ML estimates for real and hypothetical materials (not first-principles results)

Crystal	Space group	System	Theory	Remark	Result
ErAu/SiGe (110)	-	-	ML-DFT-r2SCAN	-	interface energy 0.28 J/m²
Be4B/Si (110), with Bi segregated at the interface	-	-	ML-r2SCAN with HSE06 band edges	this method failed a lab check	n-type Schottky barrier height 0.19 eV
Mg3(BO3)2	Pnnm	Si on B's site	ML-DFT-HSE06	further charges may be stable	trap level E_t − E_v (0/-) 5.06 eV
monoclinic Cu6LaO2N3	C2/m	-	ML-DFT-r2SCAN	-	rigidity modulus 29.8 GPa
trigonal BiSbRu2O10	P-3	O_i diffusion, path: the easiest	ML-r2SCAN on a learned potential's paths	-	migration energy ΔE_m 1.13 eV
1L PdS2 contacted by V (110)	-	-	ML-r2SCAN+rVV10	-	rigid work of separation 6.38 J/m²
Na2PrHfInWO9	P-1	-	ML-DFT-r2SCAN	-	ΔE_f -2.74 eV/atom
monoclinic ZrGe2O6	P2_1/c	-	ML-DFT-r2SCAN	-	estimated bandgap energy 4.11 eV